ML-r2SCAN+rVV10 with HSE06 band edges predicts that Ni(111) on Ta2O5(110) (B-type pentoxide structure) has a barrier height ΦBn of 1.87 eV.

ML-r2SCAN+rVV10 predicts that Pnma CaZrO3(010) on P3121 Se(10-10), fit 2 (remark: this method failed a lab check) has a work of interfacial separation of 0.51 J/m^2.

ML-DFT (r2SCAN) gives a (10-17) slab of Ba₄Rh₃NbO₁₂ (R-3m, rhombohedral) a γ_surf of 1.10 J/m^2.

ML-DFT (r2SCAN) gives NdNbZn₆C₂O₁₄ (C2/c, monoclinic) a mh* of 3.7 mₑ.

ML-hybrid DFT (HSE06) predicts that Cs₂GeSe₃ (P3m1, trigonal) has a high-frequency dielectric constant of 3.89.

ML-DFT (r2SCAN) predicts that a (100) slab of HfO₂ (Pa-3, cubic) (from the bulk band edges) has an IP of 7.67 eV.

ML-r2SCAN+rVV10 predicts that Tl₄Cd₂AuSO₄ (P-1, triclinic) has a formation energy of -0.79 eV per atom.

ML-r2SCAN and r2SCAN+rVV10 gives Ba₂SiTe₈H₄O₂₄ (C2, monoclinic) a high-frequency dielectric constant of 3.89.

ML-DFT (r2SCAN) gives Th₅Cd₂In₅Pt₈ (C2, monoclinic) a G of 36.4 GPa.

ML-r2SCAN+rVV10 gives Ag₂SnGeSe₄ (Pmn2₁, orthorhombic) (remark: without LO-TO splitting) an ω_max(Γ) of 264 1/cm.

ML-r2SCAN+rVV10 gives HfFe3Ag2Sn3MoAs10 (R-3m) a G of 44.4 GPa.

ML-r2SCAN+rVV10 with HSE06 band edges predicts that tetragonal MgF₂(100) on top of rhombohedral AgScO₂(0001) has a hole barrier from MgF₂ into AgScO₂ of -6.51 eV.